ML estimates:

Task: estimate the ML-r2SCAN result for a (1 1 1)-oriented surface of TaNi4Au (F-43m).
Answer: E_surf 2.3 J/m^2